Rough figures, taken from calculations and perturbed at random.

With approximate HSE06, the metastable (5+/4+) level's depth below the conduction band minimum for the Si_Al–C_O complex in sapphire (Al2O3) (remark: C_O–Si_Al(+5) has rearranged away from the named sites; C_O–Si_Al(+5) may not be converged; the host may rearrange around C_O–Si_Al(+5)) is about 5.9 eV.
The metastable (2-/3-) level's depth below the conduction band minimum obtained with approximate HSE06 for the Vac_Hf–Zr_Hf complex in monoclinic HfO2 (P21/c) is about 3.01 eV.
Result for the Vac_Al–Mg_Al complex in w-AlN (remark: Mg_Al–v_Al(+2) can rearrange into a lower defect; the host may rearrange around Mg_Al–v_Al(+2); Mg_Al–v_Al can rearrange into a lower defect), approximate HSE06 level, metastable (2+/1+) level's depth below the conduction band minimum: 5.24 eV.
The metastable (2+/1+) level's depth below the conduction band minimum for the Zr_Hf–S_O complex in monoclinic HfO2, according to approximate HSE06, is about 3.69 eV.
With exchange and correlation described by approximate HSE06, the metastable (4+/3+) level's depth below the conduction band minimum for S on O's site next to interstitial Li in monoclinic HfO2 (P21/c) (remark: a level of S_O–Li_i may be missing) is 5.00 eV.
For a vacancy of O next to a vacancy of Zr in monoclinic ZrO2 (P21/c) (remark: the host may rearrange around v_O–v_Zr(0)), we find the approximate HSE06 metastable (0/1-) level's depth below the conduction band minimum to be 3.3 eV.
When a C_O center in hexagonal La2O3 (remark: the host may rearrange around C_O(+2)) is treated with approximate HSE06, the metastable (2+/1+) level's depth below the conduction band minimum is 1.81 eV.
